Please note that all values here are machine-learned estimates of the indicated method's results, not actual calculations or measurements. Some random noise has been added.

We consider the titanium nitride (001)/rhenium diboride (11-20) interface with 6.2 atoms/nm² of fluorine (remark: not checked against measurements), for which the ML-predicted r2SCAN relaxed work of adhesion is about 0.6 J m⁻².
What does ML-predicted r2SCAN give for the segregation energy per atom (most stable interface position minus a position inside the semiconductor) of cobalt at an interstitial site at an interface site in the dinickel germanide (Co2Si type)/silicon(110) stack (remark: an idealized interface)? -1.9 eV.
[ML-predicted HSE06] The binding energy of the complex (neutral defects, positive means attraction) for the nitrogen-tantalum pair (N_i–Ta_i) in elemental silicon-I is 2.01 eV.
ML-predicted HSE06 binding energy (positive if they attract) (between neutral defects) for the Hf<sub>i</sub>-Sc<sub>i</sub> associate in diamond cubic elemental silicon: about 1.4 eV.
Within ML-predicted r2SCAN, the film-substrate work of separation (including relaxation, with the impurity remaining on the surface where it is more stable) for a layer of lead(111) on a substrate of magnesium oxide (110) with chromium at a dose of 5.4e14 cm^-2 sandwiched between them (remark: not checked against measurements) comes to 0.8 J m⁻².
Result for the beryllium(0001)/yttrium diboride (10-11) boundary decorated with a sheet density of 7.6e14 hydrogen atoms per cm² (remark: this method has passed no lab check, and failed one on pairs that react), ML-predicted r²SCAN+rVV10 level, relaxed work of separation: about 1.1 J m⁻².
Evaluating the binding energy E_b (neutral defects, positive if bound) for Cr on Si's site next to interstitial Sc in diamond cubic Si (Fd-3m) with ML-predicted HSE06 gives 2.23 eV.
If you need the E_b (energy released on pairing) for neutral defects for a vacancy–As defect pair (V_{Ti}–As_{O}) in rutile O2Ti, ML-predicted HSE06 gives 7.1 eV.
The predicted relaxed film-substrate work of separation for the tungsten(110)/thorium dioxide (111) interface with an amount of magnesium equivalent to 0.47 ML (remark: not checked against measurements), using ML-predicted r2SCAN, is 1.1 J m⁻².
For yttrium(0001) in contact with magnesium oxide (001) across an interface containing 4.0 sulfur atoms per square nanometre (remark: not checked against measurements), we find the ML-predicted r2SCAN work of separation (relaxed separated slabs minus the joined interface, per unit area, with the impurity on its preferred side) to be about 0.2 J m⁻².
As for the sulfur-on-Si substitution at the silicon(110) face beneath a layer of cobalt disilicide (remark: an idealized interface), the segregation energy (final minus initial energy as the dopant leaves the semiconductor interior for the best interface site) with ML-predicted r2SCAN comes out at -1.8 eV.
We report the ML-predicted r2SCAN relaxed film-substrate work of separation for osmium(0001) bonded to calcium fluoride (111) with an amount of hydrogen equivalent to 1/4 ML in between (remark: not checked against measurements) as 0.4 J m⁻².
In this work, the relaxed separation energy per unit area for the ruthenium aluminide (110)/B-ended zirconium diboride (0001) stack with fluorine at an areal density of 4.2 nm^-2 between the layers (remark: not checked against measurements) at the ML-predicted r2SCAN level is 2.30 J m⁻².
Entry for In_Si-Zrᵢ in zincblende Si₀.₅Ge₀.₅ (F4̄3m, No. 216, ordered alloy): ML-predicted HSE06 E_b for neutral defects (> 0 is attractive) = about 1.62 eV.
The short answer is that the ML-predicted r2SCAN work of separation for an interface holding oxygen at 1/2 monolayer coverage between niobium(110) and ditantalum boride (101) (remark: not checked against measurements) is about 2.9 J m⁻².
ML-predicted r2SCAN predicts the segregation energy per atom (most stable interface position minus a position inside the semiconductor) for substitutional phosphorus at the interface of silicon(111) with an overlayer of tungsten carbide (remark: an idealized interface) to be -1.2 eV.
This section concerns ruthenium(0001) in contact with molybdenum mononitride (10-10) across an interface containing nitrogen at a coverage of 1/4 ML (remark: not checked against measurements), whose work of adhesion (energy per area to part the interface into relaxed surfaces, leaving the impurity where the energy is lower) in ML-predicted r2SCAN is 1.08 J m⁻².
Result for Co on Ga's site next to Y on Ga's site in CuAu-I ordered InGaAs2 (P-4m2, an ordered alloy), ML-predicted HSE06 level, binding energy (neutral pair from neutral constituents, isolated defects minus complex): 0.3 eV.
